Learned estimates of DFT results for possibly hypothetical materials (not simulated directly).

Compound	Space group	Case	Method	Valence band maximum below the vacuum level [eV]
C₁₄H₈N₂O₆U	P1̄	(001) surface, from the bulk band edges	ML-DFT-r2SCAN	6.2
Ga₂BaO₄	P2₁/c	(111) surface, from the bulk band edges	ML-DFT-r2SCAN	6.5
NbInSr₄O₈	Cmmm	(111) surface, from the bulk band edges	ML-DFT-HSE06	5.0
ReZr₅Ba₂₄O₃₆	P3̄	(033̄1) surface, from the bulk band edges	ML-DFT-HSE06	2.4